ML-PBEsol+U predicts that Ba$_{6}$Ni$_{5}$O$_{15}$ (R32, #155) (remark: without LO-TO splitting) has a top zone-centre optical mode of 654 cm^-1. ML-r²SCAN+D3 predicts that melt-quenched amorphous Se-As-Ge (28 at.% As and 8 at.% Ge, balance Se) (remark: a learned potential made the glass) has a ΔE$_{f}$ of -0.06 eV/atom. ML-r²SCAN with HSE06 band edges predicts that a vacant sulfur site in Cu$_{3}$VSe$_{2}$S$_{2}$ (Cmm2, #35) (remark: further charges may be stable) has a (+1/0) CTL above the VBM of 0.70 eV. ML-r²SCAN+rVV10 with HSE06 band edges predicts that the tetragonal ZrO$_{2}$(001)/AlTaO$_{4}$(010) heterointerface has a hole barrier from ZrO$_{2}$ into AlTaO$_{4}$ of -0.57 eV. an ML model of a learned potential gives melt-quenched amorphous Si$_{26.1}$Al$_{12.3}$O$_{43.8}$N$_{17.9}$ a density of 2.66 g/cc. ML-hybrid DFT (HSE06) gives the (001) Cu$_{3}$Re$_{2}$O$_{10}$ surface (P4/mmm, #123) (from the bulk band edges) a VBM depth below vacuum of 8.56 eV. ML-hybrid DFT (HSE06) predicts that the germanium self-interstitial in Al$_{2}$Ge$_{3}$Te$_{4}$O$_{15}$ (P-1, #2) (remark: further charges may be stable) has a (+1/0) CTL above the VBM of 2.23 eV. ML-DFT (r2SCAN) predicts that the (100) surface of MgV2O6 (P42/mnm) (from the bulk band edges) has a VBM depth below vacuum of 7.83 eV. ML-r²SCAN+rVV10 predicts that amorphous Si88Ni12 oxynitride with 42% N (remark: a learned potential made the glass) has an energy of formation of -1.98 eV/atom. ML-DFT (r2SCAN) gives the (10-10) MnSn$_{7}$O$_{16}$ surface (R-3, #148) a VBM depth below vacuum of 7.19 eV. ML-r²SCAN+rVV10 with HSE06 band edges predicts that tin on the indium site in NaInS$_{2}$ (I-42d, #122) (at the chemical potential limit most favorable to the defect) (remark: further charges may be stable) has an E$_{form}$ (E$_{F}$ at midgap) of 0.16 eV. ML-DFT (r2SCAN) predicts that melt-quenched amorphous Si$_{24.9}$Sc$_{11.2}$O$_{58.1}$N$_{5.7}$ (remark: a learned potential made the glass) has a predicted band gap (tail states included) of 3.66 eV.